# Machine-learning estimates for real and hypothetical materials (not first-principles results)

[ML-r²SCAN+rVV10] Rb2LaScO4 (space group #162): bulk modulus = 89 GPa
[ML-r2SCAN] Th2AlSi2 (space group #71): bulk modulus = 101 GPa
[ML-r2SCAN] MgSnAsSb (space group I212121): predicted band gap = 0.67 eV
[ML-r2SCAN] Mg2Au3Zn4 (space group #12), (20-1)-oriented surface: work function = 4.17 eV
[ML-HSE06 + SOC] In0.3125Al0.6875As0.3125Sb0.6875/In0.1875Al0.75Ga0.0625As0.8125Sb0.1875 on GaSb(001) (remark: this method failed a lab check): hole barrier from the first layer into the second = 0.19 eV
[ML-r2SCAN] Re (space group #194), dilute Cu impurity: heat of solution from its element = 0.74 eV
[ML-r²SCAN+U] MnRhF5 (space group #15): mean electron effective mass = 2.26 electron masses
[ML-r²SCAN+rVV10] amorphous Nb44Ta38Hf13Al5 oxide (remark: a learned potential made the glass): formation energy = -3.02 eV/atom
[ML-r²SCAN+D3] amorphous Se-Si (20 at.% Si, balance Se) (remark: a learned potential made the glass): formation energy = -0.20 eV/atom
[ML-r²SCAN+rVV10 with HSE06 band edges] F-43m ZnTe (111)A/Pm-3m SrTiO3 (100): valence offset (film less substrate) = 2.64 eV
[ML-r2SCAN] Y2RuCd (space group P4/mmm), (101) surface: work function = 3.19 eV
[ML-r²SCAN+rVV10] Sr4GeS5 (space group #79): mean electron effective mass = 0.46 electron masses
[ML-r²SCAN+rVV10] Sb (space group R-3m), dilute Br solute: heat of solution from its element = 0.07 eV
[an ML model of the study of a defect (r²SCAN+rVV10, against HSE06's band edges)] PbTiCl6 (space group P-3m1), interstitial H (remark: further charges may be stable): defect's formation energy in mid-gap, under the growth that favours it = 0.56 eV
[ML-r2SCAN] Hf3GaPd2Ru6 (space group #123): bulk modulus = 225 GPa
[ML-r2SCAN] crystalline W3Y on a-ZrO2 (remark: a learned potential made the glass): unrelaxed work of separation = 4.11 J/m²
[ML-r2SCAN] amorphous SiO2/HfO2 with an oxide layer of 75% Sn and 25% Sr (remark: a learned potential made the glass; this method failed a lab check; the HfO2 is largely crystalline): threshold shift = -0.348 V
[ML-RPBE] KErS2 (space group #166), (10-14)-oriented surface: adsorption energy of H by RPBE = 1.52 eV
[ML-r²SCAN+rVV10] amorphous Ta62Zn14Ti14Ge10 oxide (remark: a learned potential made the glass): Young's modulus = 93 GPa
[ML-PBEsol + SOC] Ta2Cu4Ag45Pt24 (space group #140): resistivity at 300 K = 13.5 μΩ cm
[ML-HSE06] CaCuPt2O6 (space group #65): electronic permittivity = 6.25
[ML-r2SCAN] SrMg5O6 (space group #12), (111)-oriented surface, from the bulk band edges: ionization potential = 4.47 eV
[ML-r²SCAN+rVV10] Mg4Pt4GeAg3 (space group #215): bulk modulus = 121 GPa
[an ML model of a learned potential] amorphous Si45Al29Ti26 oxide: density = 2.69 g/cm³